Machine-learning estimates for possibly hypothetical materials

ML-r2SCAN+rVV10 gives non-crystalline SiZnON (28.1 at.% Si, 16.5 at.% Zn, 20.5 at.% O and 34.9 at.% N) (remark: a learned potential made the glass) a formation energy of -1.44 eV/atom. ML-r2SCAN+rVV10 predicts that amorphous Si52B48 oxynitride with 50% N (remark: a learned potential made the glass) has a formation energy of -1.78 eV/atom. ML-r2SCAN+rVV10 gives non-crystalline S-Se-As (8 at.% Se and 2 at.% As, balance S) (remark: a learned potential made the glass) a formation energy of 0.06 eV/atom. ML-DFT (r2SCAN) gives amorphous Fe32B31Co32Ta5 (remark: a learned potential made the glass) a formation energy of -0.05 eV/atom. ML-r2SCAN+rVV10 predicts that amorphous Y77Si15Hf8 oxynitride with 12% N (remark: a learned potential made the glass) has a formation energy of -3.46 eV/atom. ML-r2SCAN+rVV10 predicts that non-crystalline Te-As-In (41 at.% As and 12 at.% In, balance Te) (remark: a learned potential made the glass) has a formation energy of 0.00 eV/atom. ML-r2SCAN+rVV10 predicts that amorphous Si68B32 oxynitride with 26% N (remark: a learned potential made the glass) has a formation energy of -2.28 eV/atom. ML-r2SCAN+rVV10 gives amorphous Si7Sn5Te88 (remark: a learned potential made the glass) a formation energy of 0.08 eV/atom. ML-r2SCAN+rVV10 predicts that non-crystalline AlSiBaLuON (18.6 at.% Al, 10.9 at.% Si, 10 at.% Ba, 5.9 at.% Lu, 27.4 at.% O and 27.4 at.% N) (remark: a learned potential made the glass) has a formation energy of -2.26 eV/atom. ML-r2SCAN+rVV10 gives non-crystalline hafnium yttrium lead oxide (Hf0.77Y0.17Pb0.06O1.855) (remark: a learned potential made the glass) a formation energy of -3.67 eV/atom. ML-r2SCAN+rVV10 predicts that non-crystalline La-Bi-O (cation ratio La:Bi = 68:32) (remark: a learned potential made the glass) has a formation energy of -2.90 eV/atom. ML-r2SCAN+rVV10 gives non-crystalline Mg-Zn-O (cation ratio Mg:Zn = 65:35) (remark: a learned potential made the glass) a formation energy of -2.34 eV/atom. ML-r2SCAN+rVV10 predicts that non-crystalline AlSiON (19.3 at.% Al, 19.3 at.% Si, 49.1 at.% O and 12.3 at.% N) (remark: a learned potential made the glass) has a formation energy of -2.64 eV/atom. ML-DFT (r2SCAN) gives amorphous Si83Hf17 (remark: a learned potential made the glass) a formation energy of 0.07 eV/atom. ML-r2SCAN+rVV10 gives non-crystalline Si-C-P (17 at.% C and 15 at.% P, balance Si, mass density 2.655 g cm⁻³) (remark: a learned potential made the glass) a formation energy of 0.20 eV/atom. ML-r2SCAN+rVV10 predicts that non-crystalline Se-As-S (39 at.% As and 7 at.% S, balance Se) (remark: a learned potential made the glass) has a formation energy of -0.03 eV/atom. ML-r2SCAN+rVV10 gives non-crystalline SiTaON (32.5 at.% Si, 5.3 at.% Ta, 29.8 at.% O and 32.3 at.% N) (remark: a learned potential made the glass) a formation energy of -1.89 eV/atom. ML-r2SCAN+rVV10 predicts that non-crystalline titanium aluminum strontium oxide (Al/(Ti+Al+Sr) = 0.42, Sr/(Ti+Al+Sr) = 0.15) (remark: a learned potential made the glass) has a formation energy of -3.31 eV/atom. ML-r2SCAN+rVV10 gives non-crystalline Si0.067B0.567N0.367:H (10 at.% H, mass density 2.475 g cm⁻³) (remark: a learned potential made the glass) a formation energy of -0.54 eV/atom. ML-r2SCAN+rVV10 predicts that amorphous Sr57Li33Au10 oxide (remark: a learned potential made the glass) has a formation energy of -2.50 eV/atom. ML-r2SCAN+rVV10 predicts that amorphous As64Zr36 oxide (remark: a learned potential made the glass) has a formation energy of -2.33 eV/atom. ML-r2SCAN+rVV10 gives non-crystalline Hf-N-C-H (36 at.% N, 9 at.% C and 4 at.% H, balance Hf, mass density 2.583 g cm⁻³) (remark: a learned potential made the glass) a formation energy of -1.35 eV/atom. ML-r2SCAN+rVV10 predicts that non-crystalline C:H (8 at.% H, mass density 2.713 g cm⁻³) (remark: a learned potential made the glass) has a formation energy of 0.57 eV/atom. ML-r2SCAN+rVV10 gives non-crystalline Se-Ge-S (22 at.% Ge and 19 at.% S, balance Se) (remark: a learned potential made the glass) a formation energy of -0.13 eV/atom.